compound, space group, method, result
PtP₂O₆F₂, P-3, ML-HSE, predicted electronic band gap 4.25 eV
Pd(PO₄)(OH), P-1, ML-r²SCAN, optical permittivity ε_opt 5.92
Ba₃La₂O₆, P3₁, ML-r²SCAN, hole effective mass mp* 3.4 mₑ
NiHf₃S₆, I4₁/amd, "ML-r2SCAN+rVV10, from the Fermi surface", ⟨ωp⟩ 1.02 eV